Estimated by a model fitted to DFT

When In on La's site next to Re on La's site in hexagonal La2O3 (space group P-3m1) is calculated with ML-predicted DFT-HSE06 (remark: shallow levels aren't counted), the ε(0/+1) − Ev is 3.81 eV.

When Ti on Ge's site next to Ti on Ge's site in alpha-quartz GeO2 (space group P3121) is calculated with surrogate DFT-HSE06 (remark: shallow levels aren't counted), the Ec − ε(0/+1) is 4.87 eV.

We ran estimated DFT-HSE06 on the complex formed by an As-for-O substitution and an O antisite on the Si site in sinoite (disilicon dinitride oxide) (remark: shallow levels aren't counted) and found that its ε(+2/+3) − Ev is 0.11 eV.

We ran ML-predicted DFT-HSE06 on the complex formed by a Zn-for-Be substitution and an interstitial Li atom in α-beryllia (remark: shallow levels aren't counted) and found that its ε(+1/+2) − Ev is 0.54 eV.

When the complex formed by a Cu-for-Hf substitution and an Y-for-Hf substitution in monoclinic hafnia is calculated with ML-estimated DFT-HSE06 (remark: shallow levels aren't counted), the ε(−2/−1) − Ev is 1.43 eV.

When the complex formed by a W-for-B substitution and an interstitial vanadium atom in h-boron nitride (space group #194) is calculated with ML-estimated DFT-HSE06 (remark: shallow levels aren't counted), the ε(+2/+3) − Ev is 1.18 eV.

When the complex formed by a Ga-for-Zn substitution and a Sb-for-Zn substitution in ZnO (zinc(II) oxide) is calculated with ML-predicted DFT-HSE06, the binding energy Eb (neutral defects, positive means attraction) is -0.4 eV.

We ran estimated DFT-HSE06 on the complex formed by a La-for-Al substitution and an Y-for-Al substitution in AlN (aluminum nitride) (remark: shallow levels aren't counted) and found that its ε(0/+1) − Ev is 0.58 eV.

When the complex formed by a C-for-O substitution and a Cu-for-In substitution in bixbyite indium(III) oxide is calculated with surrogate DFT-HSE06, the binding energy Eb (C_O⁺⁶ + Cu_In⁻¹ -> (C_O-Cu_In)⁺⁵, positive means attraction) is 4.12 eV.

When the F–vacancy pair moving on the C sublattice in 3C-silicon carbide (-1 charge state) is calculated with surrogate DFT-r2SCAN, the migration barrier is 3.95 eV.

We ran ML-predicted DFT-HSE06 on the complex formed by an interstitial C atom and an interstitial N atom in cuprite copper(I) oxide and found that its binding energy Eb (neutral defects, positive means attraction) is 2.21 eV.

We ran surrogate DFT-HSE06 on the complex formed by an Ag-for-Zr substitution and a Ni-for-Si substitution in zircon-type ZrSiO₄ and found that its binding energy Eb (Ag_Zr⁰ + Ni_Si⁺² -> (Ag_Zr-Ni_Si)⁺², positive means attraction) is 0.75 eV.

We ran ML-predicted DFT-HSE06 on the complex formed by an I-for-P substitution and a Te-for-P substitution in GaP (gallium(III) phosphide) and found that its binding energy Eb (I_P⁺² + Te_P⁺¹ -> (I_P-Te_P)⁺³, positive means attraction) is -0.69 eV.

When Te on As's site next to interstitial Co in zinc-blende GaAs (space group F-43m) is calculated with surrogate DFT-HSE06, the binding energy Eb (Te_As⁺¹ + Coᵢ⁺¹ + 2 e⁻ -> (Te_As-Coᵢ)⁰, positive means attraction) is -0.22 eV.

We ran ML-DFT-HSE06 on the complex formed by an As substitutional and a Cl substitutional in Si (silicon) and found that its binding energy Eb (As_Si⁺¹ + Cl_Si⁺¹ -> (As_Si-Cl_Si)⁺², positive means attraction) is 0.73 eV.

We ran estimated DFT-HSE06 on the complex formed by a F-for-O substitution and an In-for-Mg substitution in MgO (magnesia) (remark: shallow levels aren't counted) and found that its ε(+1/+2) − Ev is 5.2 eV.

When interstitial In diffusion in rhombohedral LAO (+3 charge state) is calculated with estimated DFT-r2SCAN, the migration barrier is 1.26 eV.

We ran estimated DFT-HSE06 on the complex formed by a Ga-for-Hf substitution and a Sc-for-Hf substitution in HfZrO₄ (HZO) (space group #7) (ordered alloy) and found that its binding energy Eb (Ga_Hf⁻³ + Sc_Hf⁻¹ -> (Ga_Hf-Sc_Hf)⁻⁴, positive means attraction) is -0.3 eV.

When S on Ge's site next to interstitial Cr in diamond-cubic Ge (space group Fd-3m) is calculated with ML-estimated DFT-HSE06, the binding energy Eb (S_Ge⁰ + Crᵢ⁰ -> (S_Ge-Crᵢ)⁰, positive means attraction) is 1.39 eV.

When the complex formed by a Sn-for-Zn substitution and an interstitial N atom in InGaZnO₄ (IGZO) (space group #10) (ordered alloy) is calculated with ML-DFT-HSE06, the binding energy Eb (Sn_Zn⁺² + Nᵢ⁻¹ -> (Sn_Zn-Nᵢ)⁺¹, positive means attraction) is 1.21 eV.

We ran ML-predicted DFT-HSE06 on Be on Zn's site next to W on Zn's site in zinc-blende ZnSe (space group F-43m) and found that its binding energy Eb (Be_Zn⁰ + W_Zn⁺¹ -> (Be_Zn-W_Zn)⁺¹, positive means attraction) is 0.12 eV.

When F migration by the interstitial mechanism in ZnS (space group F-43m) (zinc-blende, charge -1) is calculated with surrogate DFT-r2SCAN, the migration barrier is 1.2 eV.

When the complex formed by an O substitutional and an interstitial Cu atom in C (carbon) (space group #227) is calculated with ML-estimated DFT-HSE06, the binding energy Eb (Fermi energy at mid-gap, positive means attraction) is 2.59 eV.

When the complex formed by a missing Sn atom and an interstitial Mn atom in rutile stannic oxide is calculated with estimated DFT-HSE06 (remark: shallow levels aren't counted), the ε(−2/−1) − Ev is 2.76 eV.

When the complex formed by an As-for-Si substitution and an interstitial N atom in quartz (silicon dioxide) (space group #154) is calculated with surrogate DFT-HSE06 (remark: shallow levels aren't counted), the ε(−2/0) − Ev is 5.89 eV.

When As on Ce's site next to P on Ce's site in ceria (CeO2) (space group Fm-3m) is calculated with estimated DFT-HSE06, the binding energy Eb (neutral defects, positive means attraction) is 1.69 eV.

We ran ML-predicted DFT-HSE06 on the complex formed by a F-for-O substitution and a W-for-Ga substitution in beta-gallium(III) oxide (remark: shallow levels aren't counted) and found that its ε(+3/+4) − Ev is 1.4 eV.

When the complex formed by a Mo-for-Al substitution and a Te-for-O substitution in alpha-aluminum oxide (space group #167) is calculated with ML-DFT-HSE06, the binding energy Eb (Mo_Al⁺¹ + Te_O⁰ -> (Mo_Al-Te_O)⁺¹, positive means attraction) is 0.86 eV.

We ran ML-predicted DFT-HSE06 on the complex formed by an interstitial Cl atom and an interstitial K atom in molybdenite (molybdenum disulphide) (space group #194) and found that its binding energy Eb (Clᵢ⁰ + Kᵢ⁺¹ -> (Clᵢ-Kᵢ)⁺¹, positive means attraction) is 0.2 eV.

We ran ML-predicted DFT-HSE06 on the complex formed by a Sr-for-Zr substitution and an interstitial vanadium atom in baddeleyite (zirconium dioxide) and found that its binding energy Eb (Sr_Zr⁻² + vanadiumᵢ⁻¹ -> (Sr_Zr-vanadiumᵢ)⁻³, positive means attraction) is 0.05 eV.

When the complex formed by an I-for-N substitution and an interstitial F atom in GaN (gallium(III) nitride) is calculated with surrogate DFT-HSE06, the binding energy Eb (I_N⁺² + Fᵢ⁻¹ -> (I_N-Fᵢ)⁺¹, positive means attraction) is 1.4 eV.

We ran ML-predicted DFT-HSE06 on the complex formed by a La-for-Si substitution and a Si antisite on the N site in beta-silicon nitride and found that its binding energy Eb (La_Si⁻¹ + Si_N⁻¹ -> (La_Si-Si_N)⁻², positive means attraction) is -0.54 eV.